Please note that all values here are machine-learned estimates of the indicated method's results, not actual calculations or measurements. Some random noise has been added.

System: an interstitial Co atom paired with a single As atom replacing Ti at nearest-neighbour distance in anatase TiO2; functional: ML-estimated HSE06; binding energy (neutral pair relative to its separate neutral parts, positive if bound): 0.78 eV.
For the Cr interstitial trapped by the S4V complex in Si (Fd-3m) (remark: all defects neutral), the incremental interstitial binding energy at the ML-estimated HSE06 level of theory is -0.3 eV.
We consider S at a site normally held by O and the Zr interstitial in adjacent positions in the anatase TiO2 lattice, for which the ML-estimated HSE06 binding energy (energy released when two neutral defects form a neutral pair) is about 0.7 eV.
With the ML-estimated r2SCAN+rVV10 functional, the relaxed separation energy per unit area for an interface holding 1.9 atoms of B per square nanometre between Sb(0001) and S-ended Ti2SC(0001) (211 MAX structure) (remark: this method has passed no lab check, and failed one on pairs that react) works out to 0.49 J/m².
Result for the Pt_Ge substitutional defect as a nearest neighbour of Re substituting for Ge in SiGe, ML-estimated HSE06 level, pair binding energy (neutral charge states, negative if unbound): 0.50 eV.
We consider the 1NN complex of one Ta atom in an interstitial position with Mg substituting for Sc in Sc2O3, for which the ML-estimated HSE06 pair binding energy (neutral charge states, negative if unbound) is about 5.1 eV.
In ML-estimated HSE06, the trap binding energy (last interstitial only, all species neutral, positive if trapped) associated with an extra Li atom between lattice sites trapped by a dopant-vacancy complex of composition Sn4V in Ge (Fd-3m) is 0.88 eV.
At the ML-estimated HSE06 level, the stepwise interstitial binding energy for the vanadium interstitial held at a complex of one vacancy and three Se on adjoining lattice sites in Ge (remark: all defects neutral) is about 1.52 eV.
The table lists the ML-estimated r2SCAN work of separation (relaxed, with the impurity staying on whichever surface gives the lower energy) for the Ta(110)/MoSi-ended Mo3Si(001) (A15 structure) interface after the addition of C at 5.3 atoms per nm² (remark: not checked against measurements) as about 3.3 J/m².
What does ML-estimated HSE06 give for the binding energy of the 1NN complex of Cu at an interstitial site with interstitial Ti in 3C-SiC (remark: all defects neutral)? 1.05 eV.
Estimated trap binding energy (last interstitial only, all species neutral, positive if trapped) for a cluster of four Bi substituted next to a vacancy in Ge (Fd-3m) after capturing one Ni atom in an interstitial position (ML-estimated HSE06): about 0.89 eV.
